Surrogate-model predictions (not calculations):

ML-r2SCAN predicts that Pt3 Sn1 (P2₁/m) has an elastic modulus c11 of 284 GPa.